Surrogate-model predictions

Task: estimate the ML-HSE06 result for substitutional Se on the O site directly beside substitutional B on the Zr site in baddeleyite (ZrO2).
Answer: fixed-charge binding energy (q = +1) 2.65 eV

Q: What does ML-HSE06 hybrid DFT give for a complex of an O monovacancy and vanadium in an interstitial position in baddeleyite-type HfO$_2$?
A: The binding energy (positive if they attract) (Fermi level at mid-gap) is -0.14 eV.

Q: What does ML-estimated HSE06 give for Na substituting for Al with a vacancy on the Al sublattice as its nearest neighbour in wurtzite AlN (remark: shallow levels aren't counted)?
A: The transition level for -4/-5 relative to the VBM is 3.68 eV.

Task: estimate the ML-estimated HSE06 result for Cd occupying one Ga site and a single K atom replacing Ga on neighbouring sites in wurtzite GaN (remark: shallow levels aren't counted).
Answer: transition level above valence band (-1/-2) 1.53 eV

Q: What does ML-predicted HSE06 give for O on C's site next to Sb on C's site in C [Fd-3m] (remark: shallow levels aren't counted)?
A: The ε(+1/0) − E_V is 2.31 eV.

Q: What does ML-predicted HSE06 give for Hf substituting for Al next to substitutional Sr on the Al sublattice in theta-Al2O3?
A: The binding energy (positive if they attract) (Hf_Al(-1) + Sr_Al(-1) → Hf_Al–Sr_Al(-2)) is 0 eV.

Q: What does surrogate HSE06 give for selenium substituting for carbon next to a Cl_i interstitial in 4H-SiC (remark: shallow levels aren't counted)?
A: The (0/-1) level measured from the valence band maximum is 2.83 eV.

Q: What does estimated HSE06 give for one K atom in an interstitial position next to I on the O sublattice in α-quartz SiO2?
A: The energy gain upon I_O(+1) + K_i(+1) → I_O–K_i(+2) is -0.82 eV.